Output of a DFT surrogate for materials that may not exist (not simulated directly).

YNbO4 (space group C2/c)
functional: ML-r2SCAN meta-GGA
ω_max: 839 cm⁻¹

RaCS3 (space group C2/c)
functional: ML-r2SCAN meta-GGA
ω_max: 1096 cm⁻¹

monoclinic SrZrTeO6 (space group C2/c, #15)
functional: ML-r2SCAN meta-GGA
ω_max: 726 cm⁻¹

Ni3SnO2(BO3)2 (space group C2/m)
functional: ML-r2SCAN+U
ω_max: 1425 cm⁻¹

cubic Ti2Al9Fe8Ag3Pd3 (space group F-43m, #216)
functional: ML-r2SCAN meta-GGA
ω_max: 371 cm⁻¹

monoclinic Ba6SnTe3I2 (space group C2/m, #12)
functional: ML-r2SCAN+rVV10
ω_max: 136 cm⁻¹

Na2LiB2C2N4 (space group P63/mmc)
functional: ML-r2SCAN meta-GGA
ω_max: 2090 cm⁻¹

monoclinic Sr3GaV2O9 (space group C2, #5)
functional: ML-r2SCAN+U
ω_max: 830 cm⁻¹